Machine-learning estimates for known or invented materials (not first-principles results):

We ran ML-r2SCAN meta-GGA on HfZr4N (hafnium zirconium nitride) [P42/mmc] and found that its estimated band gap is 0.00 eV.
When WSb2O6 [P21/c] is calculated with ML-r2SCAN meta-GGA, the estimated band gap is 2.18 eV.
When Cr3W2Tc4Si (chromium tungsten technetium silicide) [R3m] is calculated with ML-r2SCAN meta-GGA, the estimated band gap is 0.00 eV.
When Ca3Mn4Mo6O24 [P-1] is calculated with ML-r2SCAN+U, the estimated band gap is 1.37 eV.
We ran ML-r2SCAN meta-GGA on TaCoAs2 (tantalum cobalt arsenide) [P63/mmc] and found that its estimated band gap is 0.00 eV.
When Sr23GeW7SeO48 [P-1] is calculated with ML-r2SCANh, the estimated band gap is 3.14 eV.
When Ga4As3S [Pm-3m] is calculated with ML-r2SCAN meta-GGA, the estimated band gap is 0.00 eV.
We ran ML-r2SCAN+rVV10 on CaMgCl4 (calcium magnesium chloride) [P2/m] and found that its estimated band gap is 5.78 eV.
We ran ML-r2SCAN meta-GGA on Mg2Nb5CuB9Ir14 [I41/amd] and found that its estimated band gap is 0.00 eV.
We ran ML-r2SCAN meta-GGA on ErScAg2Ge2Te6 [Cm] (remark: 4f levels left out) and found that its estimated band gap is 0.89 eV.
We ran ML-r2SCANh on Sr2NbN3 (strontium niobium nitride) [C2/c] and found that its estimated band gap is 3.28 eV.
We ran ML-r2SCAN meta-GGA on Mg5Si [P21/m] and found that its estimated band gap is 0.00 eV.
We ran ML-GGA-PBEsol on GdTm3Co4C4 [P-31m] (remark: 4f levels left out) and found that its estimated band gap is 0.00 eV.
When LaAlFe2Si2C [Pm] is calculated with ML-r2SCAN meta-GGA, the estimated band gap is 0.00 eV.
We ran ML-r2SCAN meta-GGA on Ta4NiAl intermetallic [I422] and found that its estimated band gap is 0.00 eV.
When melilite-type Sr2MgGe2O7 is calculated with ML-r2SCAN meta-GGA, the estimated band gap is 4.36 eV.
When Mn3IrGaSb5 (manganese iridium gallium antimonide) [P63mc] is calculated with ML-r2SCAN+rVV10, the estimated band gap is 0.00 eV.
When MnZnGe (manganese zinc germanide) [Pnma] is calculated with ML-r2SCAN+rVV10, the estimated band gap is 0.00 eV.
We ran ML-r2SCAN+rVV10 on SrSb2F12 [C2/m] and found that its estimated band gap is 5.75 eV.
When Ag2PtGaS4 (silver platinum gallium sulfide) [I-4] is calculated with ML-r2SCAN meta-GGA, the estimated band gap is 0.00 eV.
We ran ML-r2SCAN meta-GGA on KTl(H2PO4)2 [P21] and found that its estimated band gap is 5.13 eV.
When Sr2Ga2O3 (strontium gallium oxide) [P2/m] is calculated with ML-r2SCAN meta-GGA, the estimated band gap is 0.00 eV.
We ran ML-r2SCAN+U+rVV10 on Fr3CsFe8Cl28 (francium cesium iron chloride) [R-3m] and found that its estimated band gap is 2.14 eV.
We ran ML-r2SCAN+rVV10 on Sb2P4O13 [C2/c] and found that its estimated band gap is 5.14 eV.
When ZnSnAsP [I212121] is calculated with ML-r2SCAN meta-GGA, the estimated band gap is 0.75 eV.
When LiNi6Si4 (lithium nickel silicide) [Immm] is calculated with ML-r2SCAN meta-GGA, the estimated band gap is 0.00 eV.
When Sr2Pb intermetallic [Cmce] is calculated with ML-r2SCAN meta-GGA, the estimated band gap is 0.12 eV.
When SrCu2Y2 [P4/nmm] is calculated with ML-r2SCAN meta-GGA, the estimated band gap is 0.00 eV.
We ran ML-r2SCAN meta-GGA on SrAg3SnPt3Au5 [P4/mbm] and found that its estimated band gap is 0.00 eV.
We ran ML-r2SCAN+rVV10 on ZrTi2GaSe3S [P63mc] and found that its estimated band gap is 0.00 eV.
When Fr4KTlIn2F12 [Fm-3m] is calculated with ML-r2SCAN meta-GGA, the estimated band gap is 5.02 eV.
We ran ML-r2SCAN meta-GGA on K8Li8Ba7AlF48 [P312] and found that its estimated band gap is 0.00 eV.